Sr₂Mg(BO₃)₂(1 1 0) surface in #12
functional: ML-r2SCAN meta-GGA
ESS − EV (filled surface states): 0.250 eV

Ca₃AlO₄F(0 1 0) surface in #62
functional: ML-r2SCAN meta-GGA
ESS − EV (filled surface states): 0.323 eV

strontium metaborate(0001) surface in #148
functional: ML-r2SCAN meta-GGA
ESS − EV (filled surface states): 0.287 eV

LaCrS₃(1 0 0) surface in #62
functional: ML-r2SCAN meta-GGA
ESS − EV (filled surface states): 0.246 eV

lanthanum lutetium oxide(101̄1) surface in #167
functional: ML-r2SCAN meta-GGA
ESS − EV (filled surface states): 0.190 eV

SrNiO3 in P63mc, (11-20) surface
functional: ML-r²SCAN+U
ESS − EV (filled surface states): 0.61 eV

strontium aluminate(0 1 0) surface in #40
functional: ML-r2SCAN meta-GGA
ESS − EV (filled surface states): 0.88 eV

DyAl(CN)₆(101̄1) surface in #194
functional: ML-r2SCAN meta-GGA
ESS − EV (filled surface states): 1.32 eV

SrGaB3O7 in Cmme, (110) surface
functional: ML-r2SCAN meta-GGA
ESS − EV (filled surface states): 0.71 eV

BaBi2Ta2O9 in I4/mmm, (103) surface
functional: ML-r2SCAN meta-GGA
ESS − EV (filled surface states): 0.273 eV

CdCu2O2 in I41/amd, (001) surface
functional: ML-r2SCAN meta-GGA
ESS − EV (filled surface states): 0.168 eV

V₂GeO₅(0 0 1) surface in #70
functional: ML-r²SCAN+U
ESS − EV (filled surface states): 0.407 eV

La₃NbO₇(0 1 1) surface in #63
functional: ML-r2SCAN meta-GGA
ESS − EV (filled surface states): 0.220 eV

Ba₂CoO₄(1 0 0) surface in #62
functional: ML-r²SCAN+U
ESS − EV (filled surface states): 0.238 eV

SrCa₂Si₃O₉(1 0 0) surface in #2
functional: ML-r2SCAN meta-GGA
ESS − EV (filled surface states): 0.362 eV

Ga₃AlSb₄(2 1 0) surface in #215
functional: ML-r²SCAN+rVV10
ESS − EV (filled surface states): 0.280 eV

BaCu(SeO₃)₂(2 0 1) surface in #15
functional: ML-r2SCAN meta-GGA
ESS − EV (filled surface states): 0.226 eV

YAgSO(1 0 0) surface in #36
functional: ML-r2SCAN meta-GGA
ESS − EV (filled surface states): 0.316 eV

tungsten trioxide(0 1 0) surface in #14
functional: ML-r2SCAN meta-GGA
ESS − EV (filled surface states): 0.175 eV

TiNbO₃(PO₄) in #4, (1 0 0) slab
functional: ML-r2SCAN meta-GGA
ESS − EV (filled surface states): 0.411 eV

CsKMo3O10 in P-1, (1-12) surface
functional: ML-r2SCAN meta-GGA
ESS − EV (filled surface states): 0.222 eV

BaMgSbF(1 0 2) surface in #129
functional: ML-r2SCAN meta-GGA
ESS − EV (filled surface states): 0.290 eV

copper titanate(1 0 0) surface in #62
functional: ML-r2SCAN meta-GGA
ESS − EV (filled surface states): 0.165 eV

gadolinium niobate(1 0 0) surface in #141
functional: ML-r2SCAN meta-GGA
ESS − EV (filled surface states): 0.344 eV

La2CoCrS6 in P21/c, (100) surface
functional: ML-r²SCAN+U
ESS − EV (filled surface states): 0.170 eV

MnSi(AsO₄)₂(1 1 0) surface in #12
functional: ML-r2SCAN meta-GGA
ESS − EV (filled surface states): 0.378 eV

Ba₄InVO₈(1 0 0) surface in #65
functional: ML-r2SCAN meta-GGA
ESS − EV (filled surface states): 0.55 eV

CrVMoS₇(0 1 0) surface in #2
functional: ML-r²SCAN+U
ESS − EV (filled surface states): 0.166 eV

BaSi(PO₄)₂(2 0 1̄) surface in #12
functional: ML-r2SCAN meta-GGA
ESS − EV (filled surface states): 0.69 eV

Cu2ZnSiS4 in Cmcm, (130) surface
functional: ML-r²SCAN+rVV10
ESS − EV (filled surface states): 0.230 eV

SrSi(PO₄)₂(2 0 1̄) surface in #12
functional: ML-r2SCAN meta-GGA
ESS − EV (filled surface states): 0.65 eV

Ba₄PtS₃(1 0 0) surface in #221
functional: ML-r2SCAN meta-GGA
ESS − EV (filled surface states): 0.206 eV